Surrogate-model predictions

{"formula": "cubic Cu(110) on orthorhombic Y₄C₅(010)", "xc": "ML-predicted r²SCAN+rVV10", "work of interfacial separation [J/m²]": 3.04}
{"formula": "hexagonal TiB₂(0001) on hexagonal Os(0001)", "xc": "ML-predicted r²SCAN+rVV10", "work of interfacial separation [J/m²]": 6.19}
{"formula": "orthorhombic Ga(111) on tetragonal Dy₂O₂Te(101)", "xc": "ML-predicted r²SCAN+rVV10", "remark": "this method failed a lab check: work of separation", "work of interfacial separation [J/m²]": 1.06}
{"formula": "hexagonal La(0001) on hexagonal ZrB₂(101̄1)", "xc": "ML-predicted r²SCAN+rVV10", "work of interfacial separation [J/m²]": 2.81}
{"formula": "Co(0001)/K2NiF4-structured Sr₂TiO₄(001)", "xc": "ML-predicted r²SCAN+rVV10", "remark": "this method failed a lab check: a work of adhesion's change between two substrates", "work of separation (WoS) [J/m²]": 1.06}
{"formula": "cubic ZrMo₂(100) on tetragonal MoO₂(001)", "xc": "ML-predicted r²SCAN+rVV10", "work of interfacial separation [J/m²]": 3.91}
{"formula": "tetragonal ZrAl₃(101) on cubic PrMg₂(110)", "xc": "ML-predicted r²SCAN+rVV10", "work of interfacial separation [J/m²]": 2.37}
{"formula": "P6/mmm HfB2(11-20) on Pnma ZrGe(010)", "xc": "ML-predicted r²SCAN+rVV10", "work of interfacial separation [J/m²]": 4.15}
{"formula": "CuZn(110)/B-terminated CuAl2-structured W₂B(001)", "xc": "ML-predicted r²SCAN+rVV10", "remark": "this method has passed no lab check, and failed one on pairs that react", "work of separation (WoS) [J/m²]": 2.99}
{"formula": "cubic GaN(110) on trigonal PtS₂(0001)", "xc": "ML-predicted r²SCAN+rVV10", "work of interfacial separation [J/m²]": 0.48}
{"formula": "cubic ThSe(100) on hexagonal YSi₂(101̄0)", "xc": "ML-predicted r²SCAN+rVV10", "work of interfacial separation [J/m²]": 1.42}
{"formula": "hexagonal VB₂(101̄1) on cubic BaNbO₃(100)", "xc": "ML-predicted r²SCAN+rVV10", "work of interfacial separation [J/m²]": 2.11}
{"formula": "trigonal Ti₃O(101̄1) on orthorhombic NiGe(001)", "xc": "ML-predicted r²SCAN+rVV10", "work of interfacial separation [J/m²]": 3.85}
{"formula": "hexagonal La(0001) on tetragonal CuInTe₂(103)", "xc": "ML-predicted r²SCAN+rVV10", "remark": "this method failed a lab check: work of separation", "work of interfacial separation [J/m²]": 2.1}
{"formula": "rhombohedral MgPdF₆(011̄2) on rhombohedral LaAlO₃(101̄4)", "xc": "ML-predicted r²SCAN+rVV10", "work of interfacial separation [J/m²]": 1.65}
{"formula": "hexagonal Ta₄AlC₃(0001) on cubic LaRu₂(100)", "xc": "ML-predicted r²SCAN+rVV10", "work of interfacial separation [J/m²]": 4.14}
{"formula": "Fd-3m YNi2(110) on Fd-3m Ge(111)", "xc": "ML-predicted r²SCAN+rVV10", "remark": "this method failed a lab check: work of separation", "work of interfacial separation [J/m²]": 3.09}
{"formula": "cubic NiSi₂(111) on hexagonal CdBr₂(0001) [4H polytype]", "xc": "ML-predicted r²SCAN+rVV10", "remark": "this method failed a lab check: work of separation", "work of interfacial separation [J/m²]": 0.29}
{"formula": "Cmmm Nb5B6(010) on P4/mbm YB4(001)", "xc": "ML-predicted r²SCAN+rVV10", "work of interfacial separation [J/m²]": 5.24}
{"formula": "cubic Cs(110) on cubic Ge(111)", "xc": "ML-predicted r²SCAN+rVV10", "remark": "this method failed a lab check: work of separation", "work of interfacial separation [J/m²]": 1.03}
{"formula": "Y(0001)/β-YF3-structured YF₃(111)", "xc": "ML-predicted r²SCAN+rVV10", "remark": "this method failed a lab check: a work of adhesion's change between two substrates", "work of separation (WoS) [J/m²]": 1.21}
{"formula": "Fm-3m NaBr(110) on R-3 BaSnF6(11-20)", "xc": "ML-predicted r²SCAN+rVV10", "work of interfacial separation [J/m²]": 0.31}
{"formula": "I41md TaP(101) on Cmcm ScSi(111)", "xc": "ML-predicted r²SCAN+rVV10", "work of interfacial separation [J/m²]": 2.52}
{"formula": "cubic Co₂MnGa(110) on hexagonal Zr₅Si₃(101̄0)", "xc": "ML-predicted r²SCAN+rVV10", "work of interfacial separation [J/m²]": 3.9}
{"formula": "tetragonal FePd(101) on cubic LaS(100)", "xc": "ML-predicted r²SCAN+rVV10", "work of interfacial separation [J/m²]": 1.92}
{"formula": "Bi(0001)/cubic perovskite-structured SrMoO₃(110)", "xc": "ML-predicted r²SCAN+rVV10", "remark": "this method has passed no lab check, and failed one on pairs that react", "work of separation (WoS) [J/m²]": 0.63}
{"formula": "cubic HfIr₃(100) on trigonal MgBr₂(0001)", "xc": "ML-predicted r²SCAN+rVV10", "remark": "this method failed a lab check: work of separation", "work of interfacial separation [J/m²]": 0.41}
{"formula": "monoclinic CoGe(100) on rhombohedral YOF(011̄2)", "xc": "ML-predicted r²SCAN+rVV10", "remark": "this method failed a lab check: work of separation", "work of interfacial separation [J/m²]": 0.85}
{"formula": "Sn(100)/antifluorite-structured Li₂O(110)", "xc": "ML-predicted r²SCAN+rVV10", "remark": "this method failed a lab check: a work of adhesion's change between two substrates", "work of separation (WoS) [J/m²]": 0.68}
{"formula": "cubic TiRu(100) on monoclinic Ag₂SiS₃(001)", "xc": "ML-predicted r²SCAN+rVV10", "remark": "this method failed a lab check: work of separation", "work of interfacial separation [J/m²]": 2.55}
{"formula": "Pm-3n V3Ge(110) on P63/mmc La(0001)", "xc": "ML-predicted r²SCAN+rVV10", "work of interfacial separation [J/m²]": 3}
{"formula": "cubic Nb₃Ge(110) on tetragonal AlInAs₂(100) [zincblende (110)]", "xc": "ML-predicted r²SCAN+rVV10", "remark": "this method failed a lab check: work of separation", "work of interfacial separation [J/m²]": 3.08}